ML-r2SCAN with HSE06 band edges predicts that Hf5Si3 on GaAs(110) (remark: this method failed a lab check) has a ΦBn of 0.48 eV. ML-r2SCAN+rVV10 with HSE06 band edges gives the CsBr(100) (Pm-3m)/ZnS(110) (F-43m) interface a valence band lineup (CsBr measured from ZnS) of -0.75 eV. ML-r2SCAN+U and HSE06 predicts that orthorhombic MnHfSb2O8 [#65] has an ε_inf of 4.06. ML-DFT (r2SCAN) gives orthorhombic Mg3In13 [#38] a bulk modulus of 42.4 GPa. ML-hybrid DFT (HSE06) predicts that tetragonal Sb4H3Br9F8 [#123] has an estimated band gap of 3.08 eV. ML-r2SCAN and r2SCAN+rVV10 predicts that rhombohedral SrLaPS [#160] has a static εr of 18.8. ML-r2SCAN+rVV10 gives amorphous Sn56B44 oxynitride with 50% N (remark: a learned potential made the glass) a density ρ of 4.95 g/cc. ML-r2SCANh predicts that rhombohedral Nd6TcO12 [#148] (remark: 4f levels left out) has an estimated band gap of 1.38 eV. ML-r2SCAN+rVV10 with HSE06 band edges predicts that P_i in hexagonal lanthanum phosphide [#186] (in the growth limit that most favours this defect) (remark: further charges may be stable) has a midgap formation energy of 1.47 eV. ML-DFT (r2SCAN) gives Y5AgS8 [I-4] a hole mass of 1.34 m_e. ML-r2SCAN+rVV10 predicts that Au(001) on a Li2O(111) (antifluorite type) substrate (remark: this method failed a lab check) has a work of separation of 0.73 J/m2. ML-hybrid DFT (HSE06) gives tetragonal MnInTe2F [#129] an estimated band gap of 0.10 eV. ML-r2SCAN+rVV10 with HSE06 band edges gives a ThSe(100) (Fm-3m)/AgI(110) (F-43m) stack (remark: this method failed a lab check) a ΦBn of 0.32 eV. ML-r2SCAN+rVV10 gives amorphous Ge24Te76 (remark: a learned potential made the glass) a density ρ of 5.42 g/cc. ML-DFT (r2SCAN) predicts that the monoclinic PdP2O6(001) surface [#15] has a VBM depth below vacuum of 7.30 eV. ML-DFT (r2SCAN) predicts that V_F⁰ in orthorhombic strontium magnesium fluoride [#36] (F-rich limit) has an E_form of 6.82 eV. ML-DFT (r2SCAN) gives orthorhombic LaPdZn2Ga [#44] an estimated band gap of 0.00 eV. ML-r2SCAN+rVV10 with HSE06 band edges predicts that the Lu2Ti2O7(100) (Fd-3m)/Bi12GeO20(100) (I23) interface has a valence band lineup (Lu2Ti2O7 measured from Bi12GeO20) of -0.43 eV. ML-r2SCAN+rVV10 and HSE06 gives NaLiTe [Pnma] an ε_inf of 4.74. ML-r2SCAN+rVV10 gives non-crystalline 40.8Ta2O5-35.2SiO2-23.9TiO2 (mol%) (remark: a learned potential made the glass) a density ρ of 5.70 g/cc. ML-r2SCAN+rVV10 predicts that LaLuO3(100) (Pnma) deposited on TlI(010) (Cmcm) (remark: this method failed a lab check) has a work of separation of 0.59 J/m2. ML-r2SCAN, with HSE06's ε∞ predicts that monoclinic Ag2Cd2AlV3O12 [#5] has a static εr of 11.0. an ML model of the study of a defect (r2SCAN, against HSE06's band edges) predicts that C_i in monoclinic yttrium disilicate [#12] (remark: further charges may be stable) has a formation energy of the defect with the Fermi level at mid-gap, under growth conditions that favour it of 4.86 eV. ML-hybrid DFT (HSE06) gives Sr2CrF6 [P-42m] an ε_inf of 2.18. an ML model of the study of a defect (r2SCAN, against HSE06's band edges, with one trapped carrier's self-interaction removed) predicts that Al on Mg's site in Mg2Si2As3P [C2] (remark: further charges may be stable) has a formation energy of the defect with the Fermi level at mid-gap, under growth conditions that favour it of 0.41 eV. ML-DFT-LDA gives V_N⁰ in monoclinic Na8Hf7N12 [#12] (N-rich limit) an E_form of 3.36 eV. ML-HSE06 + SOC gives the AlAsP (75% P)/InAlP (87.5% In) heterojunction, coherently strained to (001)-oriented GaAs (remark: this method failed a lab check) a valence band lineup (AlAs0.25P0.75 measured from In0.875Al0.125P) of -0.36 eV. ML-DD-r2SCANH with spin-orbit coupling gives MoCu3Po4 [P-43m] an estimated band gap of 0.51 eV. ML-r2SCAN+U+rVV10 gives tetragonal SrMg6MnO8 [#123] a bulk modulus of 150 GPa. ML-DFT (r2SCAN) gives the (110) surface of MgTiPtGa [F-43m] a work function φ of 4.03 eV. ML-DFT (r2SCAN) gives amorphous Ir68B11Fe15Ni6 (remark: a learned potential made the glass) a formation energy per atom (E_form) of 0.03 eV per atom. ML-GW (G0W0@HSE06) gives monoclinic C8H7KO2S [#14] an estimated band gap of 5.44 eV.